Formula & Space group & Functional & Room-temperature resistivity [μΩ·cm] \\
\hline
ZrSc5N5 & C2/m, #12 & ML-r²SCAN & 21.5 \\
CaLaN4 & P4/mmm & ML-r²SCAN & 34.0 \\
SnAl5Ba5 & P-6m2, #187 & ML-r²SCAN & 82 \\
Cu2MgB6 & R-3m, #166 & ML-r²SCAN & 16.4 \\
W12Ti12Zr12SO & R-3, #148 & ML-GGA-PBEsol & 153 \\
BaCuAsPAu & I4mm, #107 & ML-r²SCAN & 36.7 \\
Au5Ru & P-62m, #189 & ML-r²SCAN & 20.2 \\
Ga12VU4 & Im-3m, #229 & ML-GGA-PBEsol & 58 \\
Fe2LuSi2 & I4/mmm, #139 & ML-r²SCAN & 16.8 \\
Te3Se2 & R-3m, #166 & ML-GGA-PBEsol & 41.2 \\
FeMoP2 & P63/mmc, #194 & ML-r²SCAN & 36.7 \\
TcGaTiGe & P-3m1, #164 & ML-r²SCAN & 76 \\